Rough figures, taken from calculations and perturbed at random

| Crystal | Symmetry | Case | Method | Remark | Result |
|---|---|---|---|---|---|
| Si | - | $\mathrm{Sn_{Si}}$–$\mathrm{Na_{i}}$ | approximate HSE | - | binding energy E$_{b}$ for neutral pair from neutral constituents (energy released on pairing) -0.35 eV |
| alpha-quartz SiO$_{2}$ | - | $\mathrm{As_{Si}}$–$\mathrm{Mg_{Si}}$ | approximate HSE | the host may rearrange around As_Si–Mg_Si(+2); the host may rearrange around Mg_Si(+1); a lower state of Mg_Si(+1) may be missing | binding energy E$_{b}$ for E$_{F}$ at the VBM (energy released on pairing) 0.31 eV |
| monoclinic HfO2 | P21/c | Al on Hf's site next to Zr on Hf's site | approximate HSE | the host may rearrange around Al_Hf–Zr_Hf(+1); the host may rearrange around Al_Hf(+1) | binding energy E$_{b}$ for Fermi level at the host's own trapped hole's level (energy released on pairing) 0.36 eV |
| AlN | - | $\mathrm{B_{Al}}$–$\mathrm{Si_{Al}}$ | approximate HSE | - | binding energy E$_{b}$ for neutral pair from neutral constituents (energy released on pairing) 0.9 eV |